Estimates only: a machine-learned model predicted what each named method would give, and no value below is a calculation or measurement. Some random noise has been added.

Based on ML-estimated r2SCAN, the interface segregation energy (referenced to the dopant inside the semiconductor, negative if the best interface site attracts it) for an extra Ti atom between lattice sites located at the SiGe(001)/amorphous Ti0.8B0.2O1.63N0.18 boundary (remark: an idealized interface; a learned potential made the glass) is estimated at -2.9 eV.
Entry for the nearest-neighbour pair of a single Bi atom replacing W and the Pd adatom in monolayer WSe2: ML-estimated HSE06 binding energy (drop in energy from two distant neutral defects to one neutral pair) = 2.4 eV.
We consider SiGe, ordered as zinc blende (the real alloy is random) containing a vacancy on the Si sublattice and the Sn_Ge substitutional defect as nearest neighbours, for which the ML-estimated HSE06 neutral-pair binding energy is about 1.30 eV.
For the Cl_i defect at the junction of Zr5Ge3 and Si(001) (remark: an idealized interface), we find the ML-estimated r2SCAN dopant segregation energy (positive if the dopant prefers the semiconductor interior to every interface site) to be -4.37 eV.
According to ML-estimated r2SCAN+rVV10, the separation energy per unit area (after relaxation, impurity kept on the side that minimizes the energy) for the Ca(111)/Al-ended Ti2AlC(0001) (211 MAX structure) stack with 11.4 atoms/nm² of C between the layers (remark: this method has passed no lab check, and failed one on pairs that react) equals 1.0 J/m2.
At the ML-estimated r2SCAN level, the segregation energy (energy change on moving the dopant from inside the semiconductor to its most stable interface site) for the La (fcc)/Ge(001) interface with substitutional S on the Ge site (remark: an idealized interface) is -5.39 eV.
When the Al(111)/Hf-ended HfB2(0001) (aluminium diboride structure) junction incorporating B at a dose of 6.7e14 cm^-2 (remark: this method has passed no lab check, and failed one on pairs that react) is treated with ML-estimated r2SCAN+rVV10, the work of separation is 3.57 J/m².
According to ML-estimated r2SCAN+rVV10, the work of separation (relaxed, with the impurity staying on whichever surface gives the lower energy) for the Sb(0001)/Ta-ended ε-Fe2N-type Ta2N(0001) interface with a sheet density of 1.1e15 S atoms per cm² (remark: this method has passed no lab check, and failed one on pairs that react) equals about 0.5 J/m2.
Result for an interstitial Ti atom as a nearest neighbour of a single Al interstitial in Si, ML-estimated HSE06 level, defect binding energy (pair and separate parts all uncharged, positive means bound): about 0.76 eV.
For Si (Fd-3m) containing the Mo interstitial and one C atom in an interstitial position as nearest neighbours, we find the ML-estimated HSE06 binding energy (energy released when two neutral defects form a neutral pair) to be 1.39 eV.
